tetragonal RuLa4Zn2 (I4/mmm, tetragonal)
functional: ML-DFT-r2SCAN
permittivity at 633 nm (ε1): -1

monoclinic Hf3Mg4Zr3Zn6Fe2 (C2, monoclinic)
functional: ML-DFT-r2SCAN
permittivity at 633 nm (ε1): -1